Output of a DFT surrogate for materials that may not exist.

[ML-r²SCAN+rVV10] amorphous Mg29Zn27In22W22 oxide (remark: a learned potential made the glass): mass density = 5.91 g/cm3
[ML-DFT (r2SCAN)] Sr8Sn3Ti5O24 [I41/a]: E_form = -3.10 eV atom⁻¹
[ML-DFT (r2SCAN)] Dy2Pt2Cu [Immm], (001) surface: WF = 2.54 eV
[ML-DFT (r2SCAN)] Zr6V4FeSn6Ir7 [P2/m]: bulk elastic modulus = 167 GPa
[ML-r²SCAN, quasi-harmonic to first order] Ba8PN2 [C2/m, monoclinic]: α_V/3 at 300 K (r2SCAN) = 18.9 ppm/K
[ML-DFT (r2SCAN)] Li5BiS4 [Cmc2_1, orthorhombic]: effective mass (holes) = 1.06 mₑ
[ML-DD-RSH-CAM] Mg8B5N10I [Imma, orthorhombic], Be dopant on a B site (BeB) (remark: further charges may be stable): acceptor ionization energy (0/-) = 2.02 eV
[ML-hybrid DFT (HSE06)] Ca2PbZrO6 [R3, rhombohedral]: predicted E_g = 3.70 eV
[ML-r²SCAN+U] CuMn11O16 [P2/m, monoclinic]: average electron effective mass = 2.10 mₑ
[ML-HSE06 + SOC] AlAs0.4375Sb0.5625/In0.625Ga0.375As0.9375P0.0625 on In0.3125Al0.6875As(110) (remark: this method failed a lab check): CBM of In0.625Ga0.375As0.9375P0.0625 relative to AlAs0.4375Sb0.5625 = -0.58 eV
[ML-HSE06 + SOC] junction between Ge0.25Si0.75 and Ge0.8125Si0.1875 on GaAs(110) (remark: this method failed a lab check): VBM of Si0.75Ge0.25 relative to Si0.1875Ge0.8125 = -0.33 eV
[ML-r²SCAN+rVV10] MnTe (11-20)/InAs (110) (remark: this method failed a lab check): work of interfacial separation = 0.84 J/m²
[ML-DFT (r2SCAN)] Cs2Al6WO16 [R-3, rhombohedral]: bulk elastic modulus = 68 GPa
[ML-DFT (r2SCAN)] amorphous Ga25.1Si12.4O62.5 (remark: a learned potential made the glass): static dielectric constant ε_0 = 8.1
[ML-HSE06 + SOC] junction between In0.4375Ga0.5625As0.1875P0.8125 and Ge on GaAs(001) (remark: this method failed a lab check): CBM of Ge relative to In0.4375Ga0.5625As0.1875P0.8125 = -0.13 eV
[ML-HSE06 + SOC] junction between Ga0.1875In0.8125P and Ga0.8125In0.1875As on GaAs0.125Sb0.875(001) (remark: this method failed a lab check): VBM of In0.8125Ga0.1875P relative to In0.1875Ga0.8125As = -0.44 eV